These calculated values have been blurred a little, so none is exact.

In this work, the E_bind ((Sn_Si–Vac_Si)^{-2} formed from Sn_Si^{0} + Vac_Si^{-2}, positive = bound) for a nearest-neighbor Sn_Si–Vac_Si pair in alpha-quartz silicon(IV) oxide (P3221, No. 154) (remark: Sn_Si–v_Si(-2) can rearrange into a lower defect; Sn_Si–v_Si(-2) may not be converged; Sn_Si–v_Si can rearrange into a lower defect; the host may rearrange around v_Si(-2)) at the approximate HSE06 level is 2.48 eV.
Approximate r2SCAN E_bind ((N_O–Sr_Hf)^{0} formed from N_O^{+2} + Sr_Hf^{-2}, positive = bound) for N on O's site next to Sr on Hf's site in monoclinic HfO2 (P21/c) (remark: N_O–Sr_Hf(0) has rearranged away from the named sites; the host may rearrange around N_O–Sr_Hf(0)): 1.7 eV.
According to approximate HSE06, the E_bind (E_F = E_v + E_g/2, positive = bound) for Cl on O's site next to Zr on Al's site in α-Al2O3 (R-3c) equals -0.37 eV.
Going by approximate HSE06, the E_bind ((Ga_Ge–Vac_Ge)^{-2} formed from Ga_Ge^{-1} + Vac_Ge^{-1}, positive = bound) for a nearest-neighbor Ga_Ge–Vac_Ge pair in germanium-I should be about -0.1 eV.
System: a nearest-neighbor Ge_Zr–Sc_Zr pair in m-zirconium(IV) oxide; functional: approximate HSE06; E_bind ((Ge_Zr–Sc_Zr)^{-1} formed from Ge_Zr^{0} + Sc_Zr^{-1}, positive = bound): 0.1 eV.
Estimated E_bind ((Ge_Al–Hf_Al)^{-2} formed from Ge_Al^{-1} + Hf_Al^{-1}, positive = bound) for a nearest-neighbor Ge_Al–Hf_Al pair in sapphire (aluminum(III) oxide) (approximate r2SCAN): about 1.97 eV.
With approximate HSE06, the E_bind ((B_Al–Si_Al)^{0} formed from B_Al^{0} + Si_Al^{+1} + e⁻, positive = bound) for B on Al's site next to Si on Al's site in wurtzite AlN (P63mc) is about 0.65 eV.
Next is P on Si's site next to interstitial H in diamond cubic Si (Fd-3m), where approximate HSE06 puts the E_bind ((P_Si–H_i)^{0} formed from P_Si^{+1} + H_i^{-1}, positive = bound) at 1.01 eV.
In the case of a nearest-neighbor Si_Sc–Vac_Sc pair in cubic scandium sesquioxide (Ia-3, No. 206), the E_bind (n-type limit, E_F = E_c, positive = bound) from approximate HSE06 is about -0.31 eV.
Property: E_bind ((Ti_Al–H_i)^{-2} formed from Ti_Al^{-1} + H_i^{-1}, positive = bound); system: a nearest-neighbor Ti_Al–H_i pair in wurtzite aluminium nitride; approximate PBE0 value: -0.12 eV.
We report the approximate HSE06 E_bind (p-type limit, E_F = E_v, positive = bound) for Mg on C's site next to N on C's site in C (Fd-3m) as about 1.9 eV.
The E_bind (n-type limit, E_F = E_c, positive = bound) obtained with approximate HSE06 for Al on Hf's site next to Si on Hf's site in monoclinic HfO2 (P21/c) (remark: some electrons of Al_Hf–Si_Hf(-3) may be the host's own; some electrons of Si_Hf(-2) may be the host's own) is -0.45 eV.
As for a nearest-neighbor Sn_Hf–Li_i pair in m-hafnium(IV) oxide, the E_bind ((Sn_Hf–Li_i)^{-1} formed from Sn_Hf^{-2} + Li_i^{+1}, positive = bound) with approximate PBE0 comes out at about 0.26 eV.
